Task: estimate the ML-r2SCAN+rVV10 result for HgCd2TeSe2 (Cm).
Answer: characteristic Debye temperature Θ 155 K

Q: What does ML-r2SCAN meta-GGA give for Sr2MnAs2S14 (Pc)?
A: The longitudinal e_max is 0.34 C m⁻².

Task: estimate the ML-r2SCAN+U result for K2CaFeP2O8 (P-1).
Answer: vibrational free energy at 298 K 47 meV/atom

Task: estimate the ML-r2SCAN meta-GGA result for HfPdZn4 (P6/mmm).
Answer: C12 94 GPa